Machine-learning estimates, not calculations

compound, system, functional, result
4H-silicon carbide, O–In defect pair (O_i–In_Si), estimated HSE06, "binding energy ((In_Si–O_i)′′′ from In_Si′ + O_i′′, positive if bound) -0.71 eV"
monoclinic hafnium oxide, vacancy–P defect pair (v_O–P_Hf), estimated HSE06, "binding energy ((P_Hf–v_O)′′′′′ from P_Hf′′′ + v_O′′, positive if bound) 1.64 eV"